{"compound": "Bi3SbTe6", "space_group": "P2_1/m", "system": "interstitial Cu atom (Cu_i)", "method": "an ML model of the study of a defect (r²SCAN+rVV10, against HSE06's band edges)", "remark": "further charges may be stable", "formation energy of the defect with the Fermi level at mid-gap, under growth conditions that favour it [eV]": 0.28}
{"compound": "Nb(110)/single-layer MoSi2N4 contact", "method": "ML-r²SCAN+rVV10 with HSE06 band edges", "remark": "this method failed a lab check", "n-SBH [eV]": 0.06}
{"compound": "Sr2BeO3", "space_group": "C2/c", "method": "ML-r2SCAN meta-GGA", "enthalpy of formation [eV/atom]": -2.96}
{"compound": "Sc2CuZn4Ge3", "space_group": "P-4m2", "method": "ML-r2SCAN meta-GGA", "ωp [eV]": 3.52}